Formula  Space group  Functional  Remark  Result
Ca0.5Pb0.5Zr0.75Sn0.25O3/LaInO3 interface, coherently strained to (001)-oriented LaScO3  -  an ML model of a dielectric-dependent hybrid + SOC  this method failed a lab check  barrier height for holes going from the first layer to the second layer 0.7 eV
triclinic Bi5La3O12  P-1, No. 2  ML-r²SCAN+U  -  hole mass 6 m_0